Values estimated by a neural network (not calculations).

Calculations on Mg$_8$Mn$_2$Ge (space group Cm, No. 8) with ML-r2SCAN meta-GGA yield an E$_{form}$ of 0.02 eV atom⁻¹.

Calculations on K$_2$CuSn (space group F-43m, No. 216) with ML-r2SCAN meta-GGA yield an E$_{form}$ of 0.02 eV atom⁻¹.